formula & space group & functional & N(E_F) [per eV per atom] \\
\hline
Hg7In32TaSe24 & P1 & ML-r²SCAN+rVV10 & 0.103 \\
calcium cerium yttrium sulfide CaCe2Y2S5 & P42/mmc, tetragonal & ML-r²SCAN+rVV10 & 0.492 \\